Properties predicted by machine learning for materials that may not exist (not simulated directly).

Fm-3m PtSn2(110) on Pmn21 Cu3PSe4(010) | ML-r²SCAN+rVV10 with HSE06 band edges (remark: this method failed a lab check) | electron injection barrier 0.50 eV
WB(001) (I4$_{1}$/amd) contact on Cu$_{3}$PSe$_{4}$(010) (Pmn2$_{1}$) | ML-r²SCAN+rVV10 with HSE06 band edges (remark: this method failed a lab check) | electron injection barrier 0.46 eV
Fm-3m Au(110) on I-4 Cu2ZnSnS4(001) | ML-r²SCAN+rVV10 with HSE06 band edges (remark: this method failed a lab check) | electron injection barrier 0.50 eV
MoP(0001) (P$\bar{6}$m2) contact on CdZnTe$_{2}$(112) (P$\bar{4}$m2) [zincblende (110)] | ML-r²SCAN+rVV10 with HSE06 band edges (remark: this method failed a lab check) | electron injection barrier 0.46 eV